Task: estimate the ML-LDA result for the (102) surface of Ca2TaWO6 (P21/c).
Answer: ionization potential 3.39 eV

Q: What does ML-r²SCAN+U give for the (10-1) surface of Bi2MnInO6 (P1)?
A: The ionization potential is 4.90 eV.

Task: estimate the ML-r²SCAN+rVV10 result for a (310)-oriented Ag<sub>3</sub>Sc(AsO<sub>4</sub>)<sub>2</sub> surface (C2/m).
Answer: ionization potential 6.20 eV

Task: estimate the ML-r2SCAN result for the (10-11) surface of CuSi6SnO14 (R-3).
Answer: ionization potential 6.26 eV

Q: What does ML-r2SCAN give for a (001)-oriented Rb<sub>2</sub>KYH<sub>6</sub> surface (P2<sub>1</sub>)?
A: The ionization potential is 4.09 eV.

Q: What does ML-r2SCAN give for the (112) surface of RbAcNb2O7 (P4/mmm)?
A: The ionization potential is 5.80 eV.

Task: estimate the ML-r2SCAN result for a (102)-oriented MgBe<sub>4</sub>CN<sub>2</sub> surface (P4/mmm).
Answer: ionization potential 3.63 eV

Task: estimate the ML-r2SCAN result for the (100) surface of SrY2O4 (P21).
Answer: ionization potential 4.31 eV

Task: estimate the ML-r2SCAN result for a (310)-oriented Gd<sub>2</sub>GeO<sub>5</sub> surface (Cmc2<sub>1</sub>).
Answer: ionization potential 6.06 eV

Q: What does ML-r²SCAN+rVV10 give for a (010)-oriented BeGeN<sub>2</sub> surface (Pmc2<sub>1</sub>)?
A: The ionization potential is 6.42 eV.

Q: What does ML-r2SCAN give for a (100)-oriented K<sub>2</sub>Ba<sub>2</sub>TeO<sub>6</sub> surface (C2/c)?
A: The ionization potential is 3.21 eV.

Q: What does ML-r²SCAN+rVV10 give for a (100)-oriented Ba<sub>2</sub>CdTe<sub>3</sub> surface (Pnma)?
A: The ionization potential is 4.75 eV.

Task: estimate the ML-r²SCAN+rVV10 result for the (100) surface of C20H12CuN2O4 (C2/c).
Answer: ionization potential 5.35 eV

Task: estimate the ML-r2SCAN result for a (001)-oriented barium metaphosphate surface (P2<sub>1</sub>/c).
Answer: ionization potential 7.42 eV

Q: What does ML-r²SCAN+rVV10 give for a (001)-oriented GaPO<sub>3</sub> surface (P-1)?
A: The ionization potential is 6.05 eV.

Task: estimate the ML-r2SCAN result for a (010)-oriented ZnSrF<sub>6</sub> surface (P-1).
Answer: ionization potential 8.80 eV

Q: What does ML-r2SCAN give for a (100)-oriented Ba<sub>2</sub>LaBiO<sub>6</sub> surface (P2<sub>1</sub>/c)?
A: The ionization potential is 4.83 eV.

Task: estimate the ML-r²SCAN+rVV10 result for a (001)-oriented monoclinic double perovskite La<sub>2</sub>MgHfO<sub>6</sub> surface.
Answer: ionization potential 5.16 eV

Q: What does ML-r2SCAN give for a (01-1)-oriented Na<sub>3</sub>Ag<sub>3</sub>Sn<sub>13</sub>Te<sub>2</sub>S<sub>17</sub> surface (P1)?
A: The ionization potential is 5.02 eV.

Task: estimate the ML-r²SCAN+U result for a (311)-oriented Rb<sub>2</sub>Ni<sub>2</sub>TeO<sub>6</sub> surface (C2/m).
Answer: ionization potential 4.17 eV

Q: What does ML-r²SCAN+rVV10 give for a (011)-oriented NaLiSnTe<sub>2</sub> surface (Pnma)?
A: The ionization potential is 4.25 eV.

Task: estimate the ML-r2SCAN result for a (101)-oriented ZnSi<sub>2</sub>O<sub>5</sub> surface (P2<sub>1</sub>).
Answer: ionization potential 7.46 eV

Q: What does ML-r²SCAN+rVV10 give for a (010)-oriented RbAlS<sub>3</sub> surface (Cc)?
A: The ionization potential is 4.88 eV.

Task: estimate the ML-r2SCAN result for a (001) slab of Rb<sub>2</sub>Mo<sub>3</sub>O<sub>6</sub>(O<sub>2</sub>) (P-1).
Answer: ionization potential 1.66 eV

Q: What does ML-r2SCAN give for the (101) surface of ZrTe2N4 (Pbcn)?
A: The ionization potential is 5.00 eV.

Q: What does ML-r²SCAN+rVV10 give for a (0001)-oriented Ta<sub>2</sub>Sn<sub>9</sub>O<sub>19</sub> surface (R-3)?
A: The ionization potential is 5.75 eV.

Task: estimate the ML-r²SCAN+rVV10 result for a (001)-oriented AsSbSe<sub>3</sub> surface (P2/m).
Answer: ionization potential 5.36 eV

Task: estimate the ML-r2SCAN result for a (10-12)-oriented Si<sub>3</sub>As<sub>2</sub>O<sub>9</sub> surface (P-62c).
Answer: ionization potential 6.60 eV

Task: estimate the ML-r²SCAN+rVV10 result for a (110)-oriented RbZn<sub>4</sub>AsP<sub>2</sub> surface (P4/mmm).
Answer: ionization potential 3.75 eV

Task: estimate the ML-r2SCAN result for the (111) surface of SrLi2Mg4AlInAs6 (P21/c).
Answer: ionization potential 4.18 eV

Task: estimate the ML-r2SCAN result for the (10-1) surface of Rb2SiBr4 (P21/m).
Answer: ionization potential 5.15 eV

Q: What does ML-r2SCAN give for a (102)-oriented MgAl<sub>2</sub>As<sub>2</sub>Te surface (P2<sub>1</sub>)?
A: The ionization potential is 5.66 eV.